About these data: all values are estimated by a machine-learned model of the named method and are neither calculated nor measured. Some random noise has been added.

If ML-estimated HSE06 is used for the vacancy–O complex (v(Ga)–O(i)) in InGaZnO4 (P2/m, No. 10, atomically ordered alloy), the resulting Eb (neutral defects, energy released on pairing) is 2.6 eV.
ML-estimated HSE06 predicts the binding energy Eb for neutral pair from neutral constituents (isolated defects minus complex) for a substitutional fluorine impurity at the phosphorus site adjacent to a substitutional fluorine impurity at the phosphorus site in zinc-blende GaP to be about 1.10 eV.
As for ZnAl2O4 (001) (spinel structure) coated with Sn (100), with an amount of B equivalent to 0.93 ML at the boundary (remark: not checked against measurements), the interfacial work of separation (both surfaces relaxed, impurity retained by the one that binds it more strongly) with ML-estimated r2SCAN comes out at 0.63 J m-2.
The value we adopt for the ML-estimated r2SCAN solute segregation energy (energy with the dopant at its preferred interface site less that with it in the semiconductor) of the C-on-Si substitution at the interface between Y3Au2 and Si (001) (remark: an idealized interface) is about -1.74 eV.
For the relaxed separation work (lower of the values for leaving the impurity on the film or on the substrate) of a layer of Pt (001) on a substrate of Y2Si2O7 (110) (thortveitite structure) with C at 7.6 atoms per nm² sandwiched between them (remark: not checked against measurements), ML-estimated r2SCAN yields about 0.46 J m-2.
In the ML-estimated r²SCAN+rVV10 description of the Mo (110)/ZrO2 (001) (tetragonal zirconia structure) junction incorporating F at a dose of 6.6e14 cm^-2 (remark: this method failed a lab check: a work of adhesion's change between two substrates), the work of separation after relaxation is about 2.1 J m-2.
What does ML-estimated HSE06 give for the binding energy of the added interstitial of the vacancy-centred Ge3V cluster in silicon (Si) after capturing one Hf atom in an interstitial position (remark: all defects neutral)? 3.7 eV.
